Surrogate-model predictions

When a FePt(101)/InSb(111)A stack is calculated with estimated r²SCAN+rVV10 (remark: this method failed a lab check: work of separation), the work of separation per unit area is 2.04 J m⁻².
When a GdGaO3(001)/Cu3TaSe4(110) stack is calculated with estimated r²SCAN+rVV10, the work of separation per unit area is 0.99 J m⁻².